ML estimates for known or invented materials (not simulated directly).

When BaSr3La4O10(010) surface in Cc (from the bulk band edges) is calculated with ML-r2SCAN meta-GGA, the ionization potential (IP) is 3.98 eV.
When AgZr2N3(111) surface in P-4m2 (from the bulk band edges) is calculated with ML-HSE06 hybrid DFT, the ionization potential (IP) is 4.63 eV.
When Sr3ZnSe4(100) surface in P-43m (from the bulk band edges) is calculated with ML-r²SCAN+rVV10, the ionization potential (IP) is 4.88 eV.
We ran ML-r2SCAN meta-GGA on the (02-21) surface of V3Bi10SbSe24 in P32 (from the bulk band edges) and found that its ionization potential (IP) is 5.34 eV.
When ScGaAl2O6(110) surface in Pna21 (from the bulk band edges) is calculated with ML-HSE06 hybrid DFT, the ionization potential (IP) is 8.34 eV.
When CdTl2O4(111) surface in Fd-3m (from the bulk band edges) is calculated with ML-HSE06 hybrid DFT, the ionization potential (IP) is 6.24 eV.
We ran ML-r²SCAN+U on LaCu7O12(100) surface in Im-3 (from the bulk band edges) and found that its ionization potential (IP) is 6.30 eV.
When Nd2MnSe4(110) surface in Fd-3m (from the bulk band edges) is calculated with ML-HSE06 hybrid DFT (remark: 4f levels left out), the ionization potential (IP) is 6.34 eV.